formula & space group & theory & remark & result \\
\hline
amorphous SiO2/HfO2 with an oxide layer of 75% Li and 25% Sc & - & ML-r2SCAN meta-GGA & a learned potential made the glass; this method failed a lab check; the HfO2 is largely crystalline & Vth change -0.715 V \\
(122) AgCuSr₂ surface & #38 & ML-r2SCAN meta-GGA & - & energy of adsorption of CO (r²SCAN meta-GGA) -1.09 eV \\